| crystal | space group | system | functional | remark | result |
|---|---|---|---|---|---|
| 6H-SiC (0001) covered by W₅Si₃ | - | - | ML-r2SCAN | - | interface energy 2.24 J/m² |
| SrZrO₃/PbSnO₃ interface, pseudomorphic on PbSnO₃(001) | - | - | an ML model of a dielectric-dependent hybrid + SOC | this method failed a lab check | electron barrier from the first layer into the second -1.86 eV |
| Ag₂CaZr(C₂O₄)₄·8H₂O | I4̄, #82 | - | ML-r2SCAN+rVV10 | - | mean electron mass 11.1 electron masses |
| Nd₂BeGeO₆ | P2₁/c, #14 | - | ML-r2SCAN | - | mean electron mass 1.04 electron masses |
| In₂GaSnAsP₂ | Imm2, #44 | - | ML-r2SCAN+rVV10 | - | energy of formation -0.25 eV per atom |
| β-Ga2O3/β-Al0.75In0.5Ga0.75O3 on β-Al0.25Ga1.75O3(−201) | - | - | an ML model of a dielectric-dependent hybrid + SOC | this method failed a lab check | electron barrier from the first layer into the second 0.18 eV |
| Pt alloyed with F (T = 550 K) | - | - | ML-r2SCAN | - | free energy of segregation to grain boundaries -0.65 eV |
| PtAl | C2/m, #12 | (100) facet | an ML model of the study of adsorption in HSE06 (starting from r2SCAN's structures) | - | adsorption energy of S by HSE06 -0.75 eV |
| cubic GeTe (100)/tetragonal Cu₂WS₄ (001) | - | - | ML-r2SCAN+rVV10 with HSE06 band edges | - | valence offset (film less substrate) 1.94 eV |
| Nb₉Ga₄P₃N₂₄ | C2, #5 | - | ML-HSE06 | - | predicted band gap 1.82 eV |
| Co₂NiGa₃ | P4/mmm, #123 | (001) facet | ML-r2SCAN | - | surface energy 1.96 J/m² |
| Ca₄Ti₂V₂SiO₁₃ | R3̄m, #166 | - | ML-r2SCAN | - | bulk modulus 185 GPa |
| hexagonal TaB₂ (101̄1)/orthorhombic MgB₄ (100) interface | - | - | ML-r2SCAN+rVV10 with HSE06 band edges | this method failed a lab check | electron barrier 1.07 eV |
| amorphous Mo67P33 oxynitride with 39% N | - | - | ML-r2SCAN | a learned potential made the glass | static dielectric constant 15.0 |
| Zn₈Ni₂Cu | C2/m, #12 | - | ML-r2SCAN | - | energy of formation -0.10 eV per atom |
| amorphous Si5Sb8As7Te80 | - | - | an ML model of a learned potential | - | density 5.63 g/cm³ |
| Y₄Hf₃O₁₂ | P1̄, #2 | Br_O center | ML-HSE06 | further charges may be stable | transition level above valence band (+1/0) 5.01 eV |
| a-Zn₀.₅₆Mg₀.₂₄Hf₀.₁Ga₀.₁O₁.₁₅ | - | - | ML-r2SCAN | a learned potential made the glass | static dielectric constant 12.8 |
| MgFeIn₄ | Pmma, #51 | (001) facet | ML-r2SCAN | - | work function 3.96 eV |
| In₀.₆₈₇₅Ga₀.₃₁₂₅As/In₀.₅₆₂₅Al₀.₄₃₇₅P interface, pseudomorphic on InP(001) | - | - | ML-HSE06 + SOC | this method failed a lab check | hole barrier from the first layer into the second 0.57 eV |
| K5WO4N | Cmc21 | (130) surface, from the bulk band edges | ML-r2SCAN | - | ionization potential 2.61 eV |
| Sc₅ZrZn₄ | P4/mmm, #123 | - | ML-r2SCAN | - | bulk modulus 79 GPa |
| PrAl10Ru11Rh21 | Fmmm | - | ML-r2SCAN | - | plasma frequency 3.25 eV |
| Bi₄Ir₂Zn₅ | P2/m, #10 | - | ML-r2SCAN | - | plasma frequency 3.77 eV |